a-Ta<sub>2</sub>O<sub>5</sub>–Sc<sub>2</sub>O<sub>3</sub>–SiO<sub>2</sub>–P<sub>2</sub>O<sub>5</sub> (41.4 mol% Ta<sub>2</sub>O<sub>5</sub>, 34.2 mol% Sc<sub>2</sub>O<sub>3</sub>, 19.8 mol% SiO<sub>2</sub>, 4.5 mol% P<sub>2</sub>O<sub>5</sub>)
functional: ML-r2SCAN+rVV10
remark: a learned potential made the glass
mass density ρ<sub>m</sub>: 5.77 g cm⁻³

In0.3125Ga0.6875As0.5Sb0.5/In0.125Al0.75Ga0.125As0.625Sb0.375 on In0.25Al0.75As(001)
functional: ML-HSE06 with spin–orbit coupling
remark: this method failed a lab check
barrier height for electrons going from In<sub>0.3125</sub>Ga<sub>0.6875</sub>As<sub>0.5</sub>Sb<sub>0.5</sub> to In<sub>0.125</sub>Al<sub>0.75</sub>Ga<sub>0.125</sub>As<sub>0.625</sub>Sb<sub>0.375</sub>: 0.42 eV

YAgP2Se2S5 (space group R3m), (0001) surface
functional: ML-r²SCAN
E<sub>surf</sub>: 0.10 J m-2

α-Ga<sub>2</sub>O<sub>3</sub>(0001)–Sc<sub>5</sub>Si<sub>3</sub> interface
functional: ML-r²SCAN
γ<sub>int</sub>: -4.86 J m-2

orthorhombic ThTeO (space group #62)
functional: ML-r²SCAN
formation enthalpy: -2.91 eV atom⁻¹

tetragonal Y<sub>5</sub>PdAu<sub>9</sub> (space group #107)
functional: ML-r²SCAN
room-temperature resistivity: 17.4 micro-ohm cm

orthorhombic ThSi (space group #63), (010) face
functional: ML-r²SCAN
E<sub>vac</sub> − E<sub>F</sub>: 2.72 eV

a-SiO<sub>2</sub>–Y<sub>2</sub>O<sub>3</sub>–Al<sub>2</sub>O<sub>3</sub> (93.6 mol% SiO<sub>2</sub>, 3.7 mol% Y<sub>2</sub>O<sub>3</sub>, 2.7 mol% Al<sub>2</sub>O<sub>3</sub>)
functional: an ML model of a learned potential
ρ<sub>mass</sub>: 2.37 g cm⁻³

CaCu7Pt56 (space group Fm-3m), (111) surface
functional: ML-r²SCAN
r²SCAN adsorption energy of H: -0.71 eV

monoclinic KYW<sub>2</sub>O<sub>8</sub>, temperature: 300
functional: ML-r²SCAN
isotope-pure κ<sub>ph</sub> at room temperature, averaged over directions (BTE, r2SCAN): 2.71 W m-1 K-1

triclinic Pr<sub>2</sub>Si<sub>2</sub>S<sub>7</sub> (space group #2), neutral vacant S site (Va<sub>S</sub>), S-rich regime
functional: ML-r²SCAN
defect formation energy: 2.28 eV

cubic Ir (space group #225), dilute Sn dopant
functional: ML-r²SCAN
solution enthalpy referenced to the pure solute element: 0.57 eV

trigonal TiCr<sub>2</sub>Bi<sub>5</sub>WO<sub>19</sub> (space group #143)
functional: ML-r2SCAN+U+rVV10
average electron effective mass: 3.8 m0

tetragonal RbMgAsO<sub>4</sub> (space group #82)
functional: ML-r²SCAN
r2SCAN electronic dielectric constant: 2.35

amorphous C42La29Ti29 oxynitride with 50% N
functional: ML-r2SCAN+rVV10
remark: a learned potential made the glass
modulus of elasticity: 86 GPa

hexagonal Be<sub>3</sub>MnGa<sub>3</sub>Ge<sub>2</sub> (space group #189), neutral vacant Ge site (Va<sub>Ge</sub>), Ge-rich regime
functional: ML-r²SCAN
defect formation energy: 0.40 eV